| Compound | Symmetry | System | Functional | Remark | Midgap formation energy [eV] |
|---|---|---|---|---|---|
| MgSnTe$_{2}$ | Pnma | I dopant on a Te site, in the growth that favours it most | ML-r²SCAN+rVV10 with HSE06 band edges | further charges may be stable | 0.5 |